Rough figures, taken from calculations and perturbed at random

approximate HSE06 hybrid DFT gives the vacancy–Li complex (VIn–LiZn) in monoclinic GaInO₄Zn (P2/m) (ordered alloy) (remark: Li_Zn–v_In(0) can rearrange into a lower defect; the host may rearrange around Li_Zn–v_In(0); the host may rearrange around Li_Zn–v_In(-1); Li_Zn–v_In can rearrange into a lower defect) a (0/-) charge transition level below the CBM of 2.26 eV.

approximate HSE06 hybrid DFT gives the Fe–Be complex (FeGa–BeGa) in β-Ga₂O₃ (C2/m) a (0/-) charge transition level below the CBM of 2.8 eV.

approximate HSE06 hybrid DFT gives a gallium–arsenic divacancy (VGa–VAs) in CuAu-type As₂GaIn (ordered alloy) (remark: at or just beyond a band edge in HSE06) a (+/0) charge transition level below the CBM of 0.61 eV.

approximate HSE06 hybrid DFT predicts that the vacancy–P complex (VO–PSi) in α-quartz O₂Si has a (0/-) charge transition level below the CBM of 1.74 eV.

approximate HSE06 hybrid DFT predicts that the Li–Be complex (LiAl–BeAl) in wurtzite AlN (P6₃mc) has a (+/0) charge transition level below the CBM of 4.94 eV.

approximate HSE06 hybrid DFT predicts that Zr on Y's site next to interstitial H in cubic Y2O3 (Ia-3) has a (-/2-) charge transition level below the CBM of 0.37 eV.

approximate HSE06 hybrid DFT predicts that the vacancy–Al complex (VN–AlSi) in β-N₄Si₃ (P6₃/m) has a (2+/0) charge transition level below the CBM of 5.18 eV.

approximate HSE06 hybrid DFT gives Zn on Si's site next to interstitial Co in diamond cubic Si (Fd-3m) a (+/0) charge transition level below the CBM of 1.21 eV.

approximate HSE06 hybrid DFT gives the vacancy–Ga complex (VC–GaSi) in 4H-CSi (P6₃mc) a (0/-) charge transition level below the CBM of 1.27 eV.

approximate HSE06 hybrid DFT gives Ga on Ge's site next to Si on Ge's site in rutile GeO2 (P42/mnm) a (+/0) charge transition level below the CBM of 3.62 eV.

approximate HSE06 hybrid DFT gives the C–Si complex (Cᵢ–Si(C)) in diamond (C) a (0/2-) charge transition level below the CBM of 1.06 eV.

approximate HSE06 hybrid DFT gives the vacancy–Zr complex (VHf–ZrHf) in baddeleyite-type HfO₂ (remark: the host may rearrange around Zr_Hf–v_Hf(+1); a lower state of Zr_Hf–v_Hf(+1) may be missing; the host may rearrange around Zr_Hf–v_Hf(0)) a (+/0) charge transition level below the CBM of 4.87 eV.

approximate HSE06 hybrid DFT predicts that the H–C complex (Hᵢ–C(Ge)) in alpha-Ge (remark: at or just beyond a band edge in HSE06) has a (+/0) charge transition level below the CBM of 0.95 eV.

approximate HSE06 hybrid DFT gives the vacancy–Mg complex (VLa–MgAl) in rhombohedral AlLaO₃ (R3̄c) (remark: the host may rearrange around Mg_Al–v_La(0)) a (0/3-) charge transition level below the CBM of 4.19 eV.

approximate HSE06 hybrid DFT predicts that the H–O complex (Hᵢ–O(As)) in zinc-blende AlAs (F4̄3m) has a (2+/0) charge transition level below the CBM of 2 eV.

approximate HSE06 hybrid DFT predicts that the vacancy–Ta complex (VZr–TaHf) in monoclinic HfO₄Zr (Pc) (ordered alloy) (remark: Ta_Hf–v_Zr(+1) can rearrange into a lower defect; the host may rearrange around Ta_Hf–v_Zr(+1); the host may rearrange around Ta_Hf–v_Zr(0); Ta_Hf–v_Zr can rearrange into a lower defect) has a (+/0) charge transition level below the CBM of 4.53 eV.

approximate HSE06 hybrid DFT gives the vacancy–N complex (VLa–NO) in A-type La₂O₃ (remark: the host may rearrange around N_O–v_La(0)) a (0/3-) charge transition level below the CBM of 2.57 eV.

approximate HSE06 hybrid DFT predicts that a vacant As site (VAs) in zinc-blende AsGa (F4̄3m) (remark: v_As can rearrange into a lower defect) has a (3+/+) charge transition level below the CBM of 1.16 eV.